Please note that all values here are machine-learned estimates of the indicated method's results, not actual calculations or measurements. Some random noise has been added.

Within the ML-DFT-r2SCAN approximation, the work of separation (relaxed, with the impurity staying on whichever surface gives the lower energy) for an overlayer of Ba(110) on Ni$_{2}$Si(100) with a sheet density of 6.8e14 O atoms per cm² at the buried interface (remark: not checked against measurements) takes the value 0.3 J/m².
In the ML-DFT-r2SCAN description of an interface between IrO$_{2}$ (rutile type) and Si(111) containing Bi on a host lattice site (remark: an idealized interface), the bulk-to-interface transfer energy (dopant energy at the best interface site minus that in the semiconductor) is -2.0 eV.
The interfacial work of separation obtained with ML-r2SCAN+rVV10 for the Nb(110)/TiN(110) interface after the addition of a sheet density of 1.1e15 Si atoms per cm² (remark: this method has passed no lab check, and failed one on pairs that react) is 3.2 J/m².
Evaluating the binding energy of the complex (neutral defects, positive if bound) for the nickel-ruthenium pair (Ni$_{\mathrm{Ge}}$–Ru$_{\mathrm{i}}$) in tetragonal germanium(IV) oxide with ML-DFT-HSE06 gives 3.48 eV.
The best-site segregation energy that ML-DFT-r2SCAN assigns to Ni at an interstitial site at the interface of Re on Si(110) (remark: an idealized interface) is -1.2 eV.
The work of separation after relaxation obtained with ML-DFT-r2SCAN for an interface holding N at an areal density of 9.4 nm^-2 between Ga(010) and CoSi(001) (remark: not checked against measurements) is about 1.5 J/m².
For reference, the ML-DFT-r2SCAN minimum segregation energy (interface minus semiconductor interior, at the most favourable site) for an interface between Er and Si(111) containing interstitial Na (remark: an idealized interface) is -1.14 eV.
Q: What is the ML-DFT-r2SCAN solute segregation energy (energy with the dopant at its preferred interface site less that with it in the semiconductor) for Si at a site normally held by Ge in the interfacial region of Mo$_{3}$Ge/Ge(100) (remark: an idealized interface)? A: -0.3 eV.
The ML-DFT-r2SCAN prediction for the minimum segregation energy (interface minus semiconductor interior, at the most favourable site) of a single Pt interstitial at the boundary between Si(110) and a film of Zr$_{3}$Cu$_{4}$Si$_{2}$ (remark: an idealized interface) is -2.38 eV.
This section concerns an interface holding F at 5.0 atoms per nm² between Pt(111) and IrO$_{2}$(110) (remark: not checked against measurements), whose interfacial work of separation in ML-DFT-r2SCAN is 0.9 J/m².
The ML-DFT-HSE06 E_bind (neutral defects, > 0 is attractive) for Au on the Ga site neighboring Sr on the Ga site in CuAu-I ordered GaInAs₂ (P4̄m2, ordered alloy structure) is 0.1 eV.
Here the relaxed interfacial work of separation for the TiN(001)-on-WC-ended W$_{2}$C(110) interface carrying O at a dose of 7.5e14 cm^-2 (remark: not checked against measurements) is given by ML-DFT-r2SCAN as 1.11 J/m².
Modelling one Pt atom in an interstitial position at the plane of contact between NbIr$_{3}$ (relaxed from COD 1538111) and Ge(100) (remark: an idealized interface) with ML-DFT-r2SCAN, one finds that the interface segregation energy (lowest-energy interface site minus semiconductor bulk site) is about -0.8 eV.
